Estimates for ideal, clean interfaces

With estimated r2SCAN+rVV10, we obtain for cubic PrH2(111) on an orthorhombic Pd3Te2(021) substrate an interfacial work of separation of 2.04 J/m2. With estimated r2SCAN+rVV10, we obtain for the Y2Si2O7(111) (thortveitite type)–Fe(110) interface (remark: this method failed a lab check: a work of adhesion's change between two substrates) an interfacial work of separation of 1.1 J/m2. With estimated r2SCAN+rVV10, we obtain for tetragonal BaSrTi2O6(100) [perovskite (110)] on a cubic YNiBi(110) substrate an interfacial work of separation of 1.63 J/m2. Calculations on cuprite Cu2O(110) on an orthorhombic inverse perovskite Sr3SiO(100) substrate with estimated r2SCAN+rVV10 yield an interfacial work of separation of 2.46 J/m2.